Estimated by a model fitted to DFT

Within ML-estimated r²SCAN+rVV10, P63/mcm Ti5Si3(10-10) on R-3c IrF3(10-14) (remark: this method failed a lab check: work of separation) is found to have an interface separation energy of 5.31 J/m2.
tetragonal Sn(101) deposited on orthorhombic Ba2ZnSb2(110) was studied in ML-estimated r²SCAN+rVV10 (remark: this method failed a lab check: work of separation), where its interface separation energy equals 0.81 J/m2.
P63/mmc Nb4AlC3(0001) on P63/mmc ZrNi3(10-10) was studied in ML-estimated r²SCAN+rVV10, where its interface separation energy equals 4.88 J/m2.
orthorhombic Pd2B(010) deposited on rhombohedral Al2O3(01-12) was studied in ML-estimated r²SCAN+rVV10 (remark: this method failed a lab check: work of separation), where its interface separation energy equals 1.18 J/m2.
Within ML-estimated r²SCAN+rVV10, orthorhombic ZrPtGe(100) deposited on rhombohedral Ba3Nb2O8(01-12) (remark: this method failed a lab check: work of separation) is found to have an interface separation energy of 1.62 J/m2.
Within ML-estimated r²SCAN+rVV10, FeB-type ZrGe(001) deposited on body-centered cubic Ta(110) is found to have an interface separation energy of 3.72 J/m2.
anti-ThCr2Si2-type Gd2BiO2(001) deposited on cubic ZrMo2(110) was studied in ML-estimated r²SCAN+rVV10, where its interface separation energy equals 2.98 J/m2.
CuPd(110) on LiTaO3(10−10) (lithium niobate structure) was studied in ML-estimated r²SCAN+rVV10 (remark: this method failed a lab check: a work of adhesion's change between two substrates), where its work of interfacial separation per unit area equals 1.03 J/m2.
Fm-3m Cu(111) on Fm-3m BaF2(111) was studied in ML-estimated r²SCAN+rVV10 (remark: this method failed a lab check: work of separation), where its interface separation energy equals 0.51 J/m2.
Within ML-estimated r²SCAN+rVV10, 3C-Ag(100) deposited on tetragonal AgAlS2(101) (remark: this method failed a lab check: work of separation) is found to have an interface separation energy of 1.2 J/m2.
Within ML-estimated r²SCAN+rVV10, rhombohedral Pt3Te4(0001) deposited on orthorhombic YSi(001) is found to have an interface separation energy of 1.08 J/m2.
Within ML-estimated r²SCAN+rVV10, rhombohedral NaTmS2(0001) deposited on cubic ZnSe(111)A is found to have an interface separation energy of 0.63 J/m2.
Within ML-estimated r²SCAN+rVV10, Rh(001)/O-ended delafossite-type PtCoO2(01−11) (remark: this method has passed no lab check, and failed one on pairs that react) is found to have a work of interfacial separation per unit area of 2.83 J/m2.
tetragonal Sn(101) deposited on hexagonal ZnS(0001)A was studied in ML-estimated r²SCAN+rVV10 (remark: this method failed a lab check: work of separation), where its interface separation energy equals 0.94 J/m2.
orthorhombic HfSi2(010) deposited on rhombohedral RbTmO2(10-14) was studied in ML-estimated r²SCAN+rVV10 (remark: this method failed a lab check: work of separation), where its interface separation energy equals 1.31 J/m2.
Within ML-estimated r²SCAN+rVV10, Imm2 Cu2GeTe3(121) on Cmc21 Zn2PN3(100) (remark: this method failed a lab check: work of separation) is found to have an interface separation energy of 0.65 J/m2.